Values estimated by a neural network for known or invented materials (not first-principles results)

formula	symmetry	system	theory	formation energy E$_f$ [eV]
Ba$_3$Si$_4$Te	Pnma, #62	V$_{Si}^{0}$, Si-rich regime	ML-r2SCAN+rVV10	1.34
TaNa$_2$RbO$_4$	I$\bar{4}$2m, #121	V$_{Rb}^{0}$, Rb-rich regime	ML-r2SCAN meta-GGA	4.88